Surrogate-model predictions

According to ML-estimated r2SCAN+rVV10, Pm-3m LaB6(111) grown on Cmcm Zr3AlN(001) has a work per unit area to separate the interface into two free surfaces of 2.19 J m-2.
At the ML-estimated r2SCAN+rVV10 level, Pt3Sn(111) on HfO2(001) (tetragonal zirconia structure) (remark: this method failed a lab check: a work of adhesion's change between two substrates) shows a reversible work per unit area to separate the interface into two free surfaces of 0.93 J m-2.